# Surrogate-model predictions for known or invented materials

ML-r2SCAN+rVV10 gives tetragonal La₅Os₂Ge₂Sb₂O₃Cl (P4mm) a predicted band gap E_g of 0.0 eV.